{"compound": "Li3Mg2NpS6", "space_group": "C2/m", "method": "ML-r²SCAN", "mean κ_lat at 300 K with no phonon–isotope scattering (r2SCAN phonon BTE) [W/mK]": 2.19}
{"compound": "PtSiO4", "space_group": "I41/a", "system": "300 K", "method": "ML-r²SCAN", "isotope-pure lattice thermal conductivity (LTC) [W/mK]": 29.9}
{"compound": "Ba2Y2S5", "space_group": "Cmcm", "method": "ML-r2SCAN+rVV10", "mean κ_lat at 300 K with no phonon–isotope scattering (r2SCAN phonon BTE) [W/mK]": 2.40}
{"compound": "Sr3MgGa8Si4As16", "space_group": "Pm", "system": "temperature: 300", "method": "ML-r²SCAN", "mean κ_lat at 300 K with no phonon–isotope scattering (r2SCAN phonon BTE) [W/mK]": 2.00}
{"compound": "Cs2ZnGeTe4", "space_group": "I-42m", "system": "300 K", "method": "ML-r2SCAN+rVV10", "isotope-pure lattice thermal conductivity (LTC) [W/mK]": 1.11}
{"compound": "K2CaMgAs2", "space_group": "P-4m2", "system": "300 K", "method": "ML-r2SCAN+rVV10", "isotope-pure lattice thermal conductivity (LTC) [W/mK]": 2.60}
{"compound": "Na2Li3Fe5O10", "space_group": "Pna21", "system": "300 K", "method": "ML-r2SCAN+U", "isotope-pure lattice thermal conductivity (LTC) [W/mK]": 3.09}
{"compound": "SrSb2O6 (strontium metaantimonate)", "space_group": "Pmn21", "system": "300 K", "method": "ML-r²SCAN", "isotope-pure lattice thermal conductivity (LTC) [W/mK]": 6.4}